Estimates for ideal, clean interfaces

Crystal	Functional	Remark	Result
Cu3Sn(001) with a ScB2(0001) overlayer	ML-predicted r²SCAN+rVV10	-	interface separation energy 3 J m⁻²
BaTiF6(10-10) with a Cs2ZrCl6(100) overlayer	ML-predicted r²SCAN+rVV10	-	interface separation energy 0.3 J m⁻²
Sc2Se3(001) with a SiGe(110) overlayer	ML-predicted r²SCAN+rVV10	-	interface separation energy 1.3 J m⁻²
RuS2(100) with a Ca(100) overlayer	ML-predicted r²SCAN+rVV10	this method failed a lab check: work of separation	interface separation energy 4.1 J m⁻²
WB(001) with a PtSb(10-10) overlayer	ML-predicted r²SCAN+rVV10	-	interface separation energy 1.7 J m⁻²
LiB3O5(100) with a V8N(100) overlayer	ML-predicted r²SCAN+rVV10	this method failed a lab check: work of separation	interface separation energy 1.7 J m⁻²
KCl(001)/Au(001) interface	ML-predicted r²SCAN+rVV10	this method failed a lab check: a work of adhesion's change between two substrates	work of interfacial separation per unit area 0.4 J m⁻²
P63/mcm Zr5Si3(0001) on Cmcm ScGe(001)	ML-predicted r²SCAN+rVV10	-	interface separation energy 2.4 J m⁻²
LaOF(101) with a hexagonal YSi2(11-20) overlayer	ML-predicted r²SCAN+rVV10	this method failed a lab check: work of separation	interface separation energy 1.3 J m⁻²
AgCd2GaS4(100) with a NbAs(001) overlayer	ML-predicted r²SCAN+rVV10	this method failed a lab check: work of separation	interface separation energy 2.8 J m⁻²
LiZnP(110) with a Pt2Si(112) overlayer	ML-predicted r²SCAN+rVV10	this method failed a lab check: work of separation	interface separation energy 1.9 J m⁻²
Fm-3m YB12(100) on Cmcm HfGe2(010)	ML-predicted r²SCAN+rVV10	-	interface separation energy 3.4 J m⁻²
Ti2InN(0001) with a BaAg2(011) overlayer	ML-predicted r²SCAN+rVV10	-	interface separation energy 2.1 J m⁻²
CoSi2(110) with a PrMg(111) overlayer	ML-predicted r²SCAN+rVV10	-	interface separation energy 3.1 J m⁻²
P42/mnm MgF2(101) on C2/c CaGa4O7(100)	ML-predicted r²SCAN+rVV10	-	interface separation energy 1.4 J m⁻²
CdSnP2(100) with a Rh2O3(100) overlayer	ML-predicted r²SCAN+rVV10	-	interface separation energy 1.4 J m⁻²
Sc3InN(100) with a ZrB2(10-11) overlayer	ML-predicted r²SCAN+rVV10	-	interface separation energy 2.9 J m⁻²
K2PtS2(001) with a Ca3BiN(110) overlayer	ML-predicted r²SCAN+rVV10	-	interface separation energy 1 J m⁻²
ZnGa2O4(110) with a SrNbO3(100) overlayer	ML-predicted r²SCAN+rVV10	this method failed a lab check: work of separation	interface separation energy 2.5 J m⁻²
ilmenite-type CaSnO3(01-12) with an IrSi(010) overlayer	ML-predicted r²SCAN+rVV10	this method failed a lab check: work of separation	interface separation energy 2.7 J m⁻²
SiO2(001) (I-42d) with an YPd3(111) overlayer	ML-predicted r²SCAN+rVV10	this method failed a lab check: work of separation	interface separation energy 2.3 J m⁻²
Na3Sb(0001) with a GaS(0001) overlayer	ML-predicted r²SCAN+rVV10	-	interface separation energy 0.4 J m⁻²
Sc2C(0001) with a Bi(0001) overlayer	ML-predicted r²SCAN+rVV10	-	interface separation energy 1.4 J m⁻²
CdTe(111)A with a LaRu2(111) overlayer	ML-predicted r²SCAN+rVV10	this method failed a lab check: work of separation	interface separation energy 2 J m⁻²
Os(0001) with a HoTl(111) overlayer	ML-predicted r²SCAN+rVV10	-	interface separation energy 3.3 J m⁻²
CoSn(10-10) with a TiAlN2(001) [rock salt (100)] overlayer	ML-predicted r²SCAN+rVV10	-	interface separation energy 2.4 J m⁻²
Im-3m Mo(110) on Fm-3m Co2MnSi(110)	ML-predicted r²SCAN+rVV10	-	interface separation energy 4.9 J m⁻²
WB(112) with a CoSi(100) overlayer	ML-predicted r²SCAN+rVV10	-	interface separation energy 3.9 J m⁻²
BaAl2O4(10-10) with a TlI(010) overlayer	ML-predicted r²SCAN+rVV10	-	interface separation energy 0.9 J m⁻²
AgAuF4(100) with a PtGe(001) overlayer	ML-predicted r²SCAN+rVV10	this method failed a lab check: work of separation	interface separation energy 2 J m⁻²
tetragonal PbTiO3(100) with a CuInSe2(110) overlayer	ML-predicted r²SCAN+rVV10	-	interface separation energy 0.7 J m⁻²
InN(11-20) with a Pt2Ge3(100) overlayer	ML-predicted r²SCAN+rVV10	this method failed a lab check: work of separation	interface separation energy 2.1 J m⁻²